# Properties predicted by machine learning for known or invented materials

With ML-r2SCAN, we obtain for the copper magnesium zirconium oxide Cu2MgZrO4 [P2/m, monoclinic] (temp. 300 K) a four phonon percent of heat carrying phonons scattering of 21.1.

With ML-r2SCAN, we obtain for the lithium scandium hafnium nitride Li2ScHfN3 [P2/m, monoclinic] (temp. 300 K) a four phonon percent of heat carrying phonons scattering of 5.80.

Calculations on the cesium aluminum sulfide Cs3AlS3 [P213, cubic] (temp. 300 K) with ML-r2SCAN+rVV10 yield a four phonon percent of heat carrying phonons scattering of 15.2.

With ML-r2SCAN, we obtain for the barium aluminum oxide BaAl2O4 [Fd-3m, cubic] (temp. 300 K) a four phonon percent of heat carrying phonons scattering of 9.3.

With ML-r2SCAN, we obtain for CoTeF [P2/m, monoclinic] (temp. 300 K) a four phonon percent of heat carrying phonons scattering of 7.7.

With ML-r2SCAN+rVV10, we obtain for CaSrBr2Cl2 [P1, triclinic] (temp. 300 K) a four phonon percent of heat carrying phonons scattering of 14.2.

Calculations on CoO2 [Ia-3] (at 300 K) with ML-r2SCAN+U yield a four phonon percent of heat carrying phonons scattering of 2.86.

With ML-r2SCAN, we obtain for BaGe2P2 [P42mc, tetragonal] (temp. 300 K) a four phonon percent of heat carrying phonons scattering of 7.4.

With ML-r2SCAN+rVV10, we obtain for ordered BeTe0.75S0.25 [Pmm2, orthorhombic] (temp. 300 K) a four phonon percent of heat carrying phonons scattering of 5.9.

Calculations on the chromium thorium sulfide CrThS3 [Pnma, orthorhombic] (temp. 300 K) with ML-r2SCAN yield a four phonon percent of heat carrying phonons scattering of 11.4.

With ML-r2SCAN+rVV10, we obtain for the strontium selenide SrSe [Fm-3m, cubic] (temp. 300 K) a four phonon percent of heat carrying phonons scattering of 20.0.

With ML-r2SCAN, we obtain for the zinc strontium oxide Zn3SrO4 [I-42m, tetragonal] (temp. 300 K) a four phonon percent of heat carrying phonons scattering of 10.6.

Calculations on ordered Sn0.125Ge0.875S [R3m, rhombohedral] (temp. 300 K) with ML-r2SCAN+rVV10 yield a four phonon percent of heat carrying phonons scattering of 9.9.

Calculations on CuSr2As2O8 [P-1, triclinic] (temp. 300 K) with ML-r2SCAN yield a four phonon percent of heat carrying phonons scattering of 14.6.

Calculations on MnSe2O6 [P21/c, monoclinic] (temp. 300 K) with ML-r2SCAN+U yield a four phonon percent of heat carrying phonons scattering of 6.9.

Calculations on BiPO4 [P21/m, monoclinic] (temp. 300 K) with ML-r2SCAN yield a four phonon percent of heat carrying phonons scattering of 12.4.

Calculations on the copper nickel oxide Cu2NiO2 [C2/c, monoclinic] (temp. 300 K) with ML-r2SCAN+U yield a four phonon percent of heat carrying phonons scattering of 18.3.

With ML-r2SCAN+U, we obtain for the strontium cobalt rhodium oxide Sr3CoRhO6 [P-1, triclinic] (temp. 300 K) a four phonon percent of heat carrying phonons scattering of 13.4.

Calculations on Ga2FeCuNiMo3S8 [P-1] (at 300 K) with ML-r2SCAN yield a four phonon percent of heat carrying phonons scattering of 11.4.

With ML-r2SCAN, we obtain for the barium magnesium mercury selenide Ba3MgHgSe5 [R-3, rhombohedral] (temp. 300 K) a four phonon percent of heat carrying phonons scattering of 11.3.

Calculations on SrLi3Ca2V3O12 [P2] (at 300 K) with ML-r2SCAN yield a four phonon percent of heat carrying phonons scattering of 17.1.

Calculations on Bi4Si3O12 [I-43d] (at 300 K) with ML-r2SCAN yield a four phonon percent of heat carrying phonons scattering of 9.6.

With ML-r2SCAN+U, we obtain for the magnesium tin oxide MgSn4O8 [R-3m, rhombohedral] (temp. 300 K) a four phonon percent of heat carrying phonons scattering of 5.75.

Calculations on SrPr2Sc2O7 [P21] (at 300 K) with ML-r2SCAN yield a four phonon percent of heat carrying phonons scattering of 9.8.

With ML-r2SCAN+U, we obtain for alpha-MnSO4 (temp. 300 K) a four phonon percent of heat carrying phonons scattering of 13.3.

Calculations on ZnCl2·3H2O [P-1, triclinic] (temp. 300 K) with ML-r2SCAN+rVV10 yield a four phonon percent of heat carrying phonons scattering of 21.9.

With ML-r2SCAN+rVV10, we obtain for Hg6Cu2ZnGeTe5Se2 [R32, rhombohedral] (temp. 300 K) a four phonon percent of heat carrying phonons scattering of 29.8.

With ML-r2SCAN, we obtain for the barium molybdenum nitride BaMoN3 [P1, triclinic] (temp. 300 K) a four phonon percent of heat carrying phonons scattering of 5.9.

Calculations on ZnCoLa2As2O2 [P-4m2, tetragonal] (temp. 300 K) with ML-r2SCAN yield a four phonon percent of heat carrying phonons scattering of 8.6.

Calculations on ZnMg5Te4CSe [P21, monoclinic] (temp. 300 K) with ML-r2SCAN yield a four phonon percent of heat carrying phonons scattering of 12.4.

Calculations on KGdZn5Cd2Cl16 [R3m] (at 300 K) with ML-r2SCAN+rVV10 yield a four phonon percent of heat carrying phonons scattering of 21.0.

With ML-r2SCAN, we obtain for Ca2BC2H [Pnma] (at 300 K) a four phonon percent of heat carrying phonons scattering of 10.4.